1. CsSr2Mg5Ta3O16 (No. 2): ML-hybrid DFT (HSE06) electronic dielectric constant 3.19
2. Pb3Pd6O7(CN2)2N4 (No. 1): ML-PBE0 electronic dielectric constant 5.69
3. Sr2CaAlN3 (No. 123): ML-hybrid DFT (HSE06) electronic dielectric constant 5.04
4. Nd3GaO6 (No. 36): ML-DFT (r2SCAN) electronic dielectric constant 3.99
5. Ag2PdF4 (No. 14): ML-hybrid DFT (HSE06) electronic dielectric constant 3.29
6. BaMgBiI (No. 166): ML-hybrid DFT (HSE06) electronic dielectric constant 6.52
7. LaP3 (No. 12): ML-DFT (r2SCAN) electronic dielectric constant 11.9
8. NaSnN2H (No. 57): ML-hybrid DFT (HSE06) electronic dielectric constant 4.34